# Output of a DFT surrogate for known or invented materials (not calculations)

Compound	Symmetry	System	Functional	Remark	Result
silver selenide (Ag$_{2}$Se$_{3}$)	Fdd2	(1 3 0) slab	ML-r2SCAN	-	electron work function 5.15 eV
RbPrZnSe3	Cmcm	-	ML-r2SCAN	4f levels left out	estimated energy gap 2.47 eV